Machine-learning estimates, not calculations

compound, theory, remark, work of separation [J/m²]
cesium peroxide (011) [Immm] with a holmium monosulfide (100) [Fm-3m] overlayer, ML-r2SCAN+rVV10, this method failed a lab check: work of separation, 0.46
V3Ge(100) [Pm-3n] with a platinum ditelluride (0001) [P-3m1] overlayer, ML-r2SCAN+rVV10, -, 2.11